Machine-learning estimates, not calculations

Task: estimate the ML-estimated r2SCAN+rVV10 result for NbB(001)/HfSiO4(101) (remark: this method failed a lab check: work of separation).
Answer: interfacial work of separation 1.95 J/m2

Q: What does ML-estimated r2SCAN+rVV10 give for Nb3Ge(111)/Fe(110)?
A: The interfacial work of separation is 3.83 J/m2.

Task: estimate the ML-estimated r2SCAN+rVV10 result for Fm-3m HfB12(110) on Pm-3n Nb3Pt(110).
Answer: interfacial work of separation 5.97 J/m2

Task: estimate the ML-estimated r2SCAN+rVV10 result for YPtSb(110)/CsPbF3(110).
Answer: interfacial work of separation 1.17 J/m2

Task: estimate the ML-estimated r2SCAN+rVV10 result for BaAg5(11-21)/InPO4(011) (remark: this method failed a lab check: work of separation).
Answer: interfacial work of separation 1.54 J/m2

Q: What does ML-estimated r2SCAN+rVV10 give for hexagonal CuAlO2(10-10)/SrHfO3(010)?
A: The interfacial work of separation is 1.12 J/m2.

Q: What does ML-estimated r2SCAN+rVV10 give for Ba2ZnAs2(010)/monoclinic Ga2O3(100)?
A: The interfacial work of separation is 0.7 J/m2.

Q: What does ML-estimated r2SCAN+rVV10 give for NbAs(103)/V3B4(001)?
A: The interfacial work of separation is 3.6 J/m2.

Task: estimate the ML-estimated r2SCAN+rVV10 result for the La(001)/BeAl2O4(100) interface (remark: this method failed a lab check: a work of adhesion's change between two substrates).
Answer: interfacial work of separation 2.06 J/m2

Task: estimate the ML-estimated r2SCAN+rVV10 result for HfGe2(021)/YPd3(110).
Answer: interfacial work of separation 3.26 J/m2

Task: estimate the ML-estimated r2SCAN+rVV10 result for Pnma SrZrO3(010) on Cmme Pb2OClF(010).
Answer: interfacial work of separation 0.53 J/m2

Task: estimate the ML-estimated r2SCAN+rVV10 result for Hf(10-11)/Ca3WO6(010) (remark: this method failed a lab check: work of separation).
Answer: interfacial work of separation 2.81 J/m2

Q: What does ML-estimated r2SCAN+rVV10 give for MnIr(110)/YbSi2(10-11)?
A: The interfacial work of separation is 3.79 J/m2.

Q: What does ML-estimated r2SCAN+rVV10 give for CoGa(111)/Ir(111)?
A: The interfacial work of separation is 4.56 J/m2.

Task: estimate the ML-estimated r2SCAN+rVV10 result for Pm-3m TiIr3(100) on Ima2 Sr2In2O5(100) (remark: this method failed a lab check: work of separation).
Answer: interfacial work of separation 2.97 J/m2

Q: What does ML-estimated r2SCAN+rVV10 give for HfN(100)/CaMg2As2(0001) (remark: this method failed a lab check: work of separation)?
A: The interfacial work of separation is 0.96 J/m2.

Q: What does ML-estimated r2SCAN+rVV10 give for Pca21 PtGeSe(010) on Fm-3m CaSe(100)?
A: The interfacial work of separation is 0.62 J/m2.

Q: What does ML-estimated r2SCAN+rVV10 give for HfPdSn(110)/GeSe(100)?
A: The interfacial work of separation is 1.29 J/m2.

Task: estimate the ML-estimated r2SCAN+rVV10 result for ZrTe2(0001)/BaAgP(0001) (remark: this method failed a lab check: work of separation).
Answer: interfacial work of separation 0.68 J/m2

Task: estimate the ML-estimated r2SCAN+rVV10 result for the Na(110)/NbB(010) interface (remark: this method has passed no lab check, and failed one on pairs that react).
Answer: interfacial work of separation 1.25 J/m2

Q: What does ML-estimated r2SCAN+rVV10 give for Ta5B6(010)/YB6(110)?
A: The interfacial work of separation is 3.81 J/m2.

Task: estimate the ML-estimated r2SCAN+rVV10 result for the Al(001)/Si2N2O(110) interface (remark: this method failed its lab check).
Answer: interfacial work of separation 1.58 J/m2

Task: estimate the ML-estimated r2SCAN+rVV10 result for Cu(100)/K2S(111) (remark: this method failed a lab check: work of separation).
Answer: interfacial work of separation 0.4 J/m2

Task: estimate the ML-estimated r2SCAN+rVV10 result for ZrSiO4(100)/K2PdCl6(111).
Answer: interfacial work of separation 0.54 J/m2

Q: What does ML-estimated r2SCAN+rVV10 give for LaFeO3(100)/InGaP2(100) [zincblende (110)]?
A: The interfacial work of separation is 1.52 J/m2.

Q: What does ML-estimated r2SCAN+rVV10 give for Fe(110)/BP(100) (remark: this method failed a lab check: work of separation)?
A: The interfacial work of separation is 3.8 J/m2.

Q: What does ML-estimated r2SCAN+rVV10 give for MnPt(110)/PbSe(110) (remark: this method failed a lab check: work of separation)?
A: The interfacial work of separation is 1.43 J/m2.

Task: estimate the ML-estimated r2SCAN+rVV10 result for Ni3S2(10-11)/ZrPtGe(100).
Answer: interfacial work of separation 3.51 J/m2

Q: What does ML-estimated r2SCAN+rVV10 give for TlBiS2(10-14)/monoclinic Al2O3(100)?
A: The interfacial work of separation is 0.45 J/m2.

Task: estimate the ML-estimated r2SCAN+rVV10 result for Bi2O2Se(103)/Li2S(110).
Answer: interfacial work of separation 0.67 J/m2

Task: estimate the ML-estimated r2SCAN+rVV10 result for RuAl(110) on Nb-ended NbB2(0001) (aluminium diboride structure) (remark: this method has passed no lab check, and failed one on pairs that react).
Answer: interfacial work of separation 5.2 J/m2

Q: What does ML-estimated r2SCAN+rVV10 give for LiAlSi(110)/cubic CdS(110)?
A: The interfacial work of separation is 1.66 J/m2.